Calculated results with some random noise added

{"compound": "m-zirconia", "system": "pair made of a substitutional Hf impurity at the Zr site and an O vacancy", "method": "approximate HSE", "pair binding energy for (Hf(Zr)–V(O)) (q = +2) from Hf(Zr) (q = 0) + V(O) (q = +2) (energy released on pairing) [eV]": -0.55}
{"compound": "ferroelectric orthorhombic hafnium oxide", "system": "pair made of a substitutional Sc impurity at the Hf site and a substitutional Si impurity at the Hf site", "method": "approximate HSE", "pair binding energy for Fermi level in the middle of the gap (energy released on pairing) [eV]": -0.34}
{"compound": "cubic scandium oxide", "system": "pair made of a substitutional Si impurity at the Sc site and a substitutional Si impurity at the Sc site", "method": "approximate HSE", "remark": "the host may rearrange around Si_Sc–Si_Sc(+4)", "pair binding energy for (Si(Sc)–Si(Sc)) (q = +4) from Si(Sc) (q = +1) + Si(Sc) (q = +1) + 2 h⁺ (energy released on pairing) [eV]": 0.48}
{"compound": "rutile GeO2", "space_group": "P42/mnm", "system": "Si on Ge's site next to a vacancy of Ge", "method": "approximate HSE", "remark": "Si_Ge–v_Ge can rearrange into a lower defect; v_Ge can rearrange into a lower defect", "pair binding energy for (Si(Ge)–V(Ge)) (q = -3) from Si(Ge) (q = 0) + V(Ge) (q = -3) (energy released on pairing) [eV]": 0.1}
{"compound": "monoclinic IGZO (InGaZnO4)", "space_group": "#10", "system": "pair made of a substitutional Sn impurity at the Ga site and a Zn-on-Ga antisite, ordered alloy phase", "method": "approximate HSE", "pair binding energy for (Sn(Ga)–Zn(Ga)) (q = +1) from Sn(Ga) (q = +1) + Zn(Ga) (q = 0) (energy released on pairing) [eV]": 0.15}
{"compound": "alpha-alumina", "space_group": "#167", "system": "pair made of a substitutional Mg impurity at the Al site and a substitutional Mg impurity at the Al site", "method": "approximate HSE", "remark": "the host may rearrange around Mg_Al–Mg_Al(+2)", "pair binding energy for (Mg(Al)–Mg(Al)) (q = +2) from Mg(Al) (q = +1) + Mg(Al) (q = +1) (energy released on pairing) [eV]": 0.04}
{"compound": "aluminum nitride (AlN)", "system": "pair made of a substitutional Be impurity at the Al site and a substitutional Zr impurity at the Al site", "method": "approximate HSE", "pair binding energy for neutral defects (energy released on pairing) [eV]": 4.75}
{"compound": "4H-SiC", "space_group": "P63mc", "system": "P on C's site next to a vacancy of Si", "method": "approximate HSE", "remark": "P_C–v_Si(-1) can rearrange into a lower defect; P_C–v_Si can rearrange into a lower defect; v_Si can rearrange into a lower defect", "pair binding energy for (P(C)–V(Si)) (q = -1) from P(C) (q = +1) + V(Si) (q = -2) (energy released on pairing) [eV]": 3.4}
{"compound": "zircon (ZrSiO4)", "system": "pair made of a Zr vacancy and H at an interstitial site", "method": "approximate HSE", "remark": "the host may rearrange around v_Zr–H_i(+2); a lower state of v_Zr–H_i(+2) may be missing; the host may rearrange around v_Zr(+1); a lower state of v_Zr(+1) may be missing", "pair binding energy for (V(Zr)–H(i)) (q = +2) from V(Zr) (q = +1) + H(i) (q = +1) (energy released on pairing) [eV]": 1.01}